BePtBr6 (space group Ima2); ML-r2SCAN meta-GGA; shear modulus: 4.89 GPa